compound  functional  remark  predicted Tauc band gap [eV]
amorphous B64Ti27N9 oxide  ML-r²SCAN with HSE06's shift  a learned potential made the glass; this method failed a lab check  4.41
amorphous Al56Sr44 oxide  ML-r²SCAN with HSE06's shift  a learned potential made the glass; this method failed a lab check  5.00
amorphous Mg92Si8 oxide  ML-r²SCAN with HSE06's shift  a learned potential made the glass; this method failed a lab check  4.38
Ge–Si–Te glass (3 at.% Ge, 15 at.% Si and 82 at.% Te)  ML-r²SCAN with HSE06's shift  a learned potential made the glass; this method failed a lab check  0.74
amorphous W76As24 oxynitride with 50% N  ML-r²SCAN with HSE06's shift  a learned potential made the glass; this method failed a lab check  2.87
SiBaBOx glass (Si:Ba:B = 43:38:19)  ML-r²SCAN with HSE06's shift  a learned potential made the glass; this method failed a lab check  6.12
Ta–In–Sb–S glass (52 at.% Ta, 5 at.% In, 20 at.% Sb and 23 at.% S)  ML-r²SCAN with HSE06's shift  a learned potential made the glass; this method failed a lab check  2.15
amorphous Sb41In32Se27  ML-r²SCAN with HSE06's shift  a learned potential made the glass; this method failed a lab check  0.27
SiSrAlBOx glass (Si:Sr:Al:B = 65:22:7:6)  ML-r²SCAN with HSE06's shift  a learned potential made the glass; this method failed a lab check  6.58
As–Sb–P–Te glass (54 at.% As, 11 at.% Sb, 7 at.% P and 28 at.% Te)  ML-r²SCAN with HSE06's shift  a learned potential made the glass; this method failed a lab check  0.56
amorphous Si88Na9Ta3 oxynitride with 19% N  ML-r²SCAN with HSE06's shift  a learned potential made the glass; this method failed a lab check  5.09
Ge–As–Te–Se glass (27 at.% Ge, 23 at.% As, 13 at.% Te and 37 at.% Se)  ML-r²SCAN with HSE06's shift  a learned potential made the glass; this method failed a lab check  1.01
amorphous S74Ge15Ti11 oxide  ML-r²SCAN with HSE06's shift  a learned potential made the glass; this method failed a lab check  4.20
amorphous As52Ge25Se23  ML-r²SCAN with HSE06's shift  a learned potential made the glass; this method failed a lab check  0.84
amorphous Ge57Sb14P29  ML-r²SCAN with HSE06's shift  a learned potential made the glass; this method failed a lab check  0.47
Sb–Te–Se glass (8 at.% Sb, 4 at.% Te and 88 at.% Se)  ML-r²SCAN with HSE06's shift  a learned potential made the glass; this method failed a lab check  1.23